Surrogate-model predictions

Within estimated r²SCAN+rVV10, trichromium silicide (111) on a dititanium nitride (210) substrate is found to have a work of separation of 4.81 J/m².